1. CdCaGa4O8 (P-3m1, No. 164): ML-r2SCAN (remark: without LO-TO splitting) highest-frequency Γ mode without LO–TO splitting 800 cm⁻¹
2. TiMo5 (Cmmm, No. 65): ML-r2SCAN bulk modulus B0 244 GPa
3. ZnCd16Hg7Se24 (Aea2): ML-r2SCAN and r2SCAN+rVV10 static dielectric constant κ 13
4. amorphous B52Sb34P14 oxide: ML-r2SCAN+rVV10 (remark: a learned potential made the glass) Young's modulus E 46 GPa